Learned estimates of DFT results for real and hypothetical materials.

When Fm-3m YN(100) on Pnma CaZrO3(010) is calculated with ML-r²SCAN+rVV10 with HSE06 band edges, the valence offset (film less substrate) is 2.03 eV. When F-43m CdTe(110) on F-43m CdS(110) is calculated with ML-r²SCAN+rVV10 with HSE06 band edges, the valence offset (film less substrate) is 1.04 eV.